BaC(SO4)2 in R-3
functional: ML-r2SCAN+U and HSE06
reflectance below the gap: 0.0525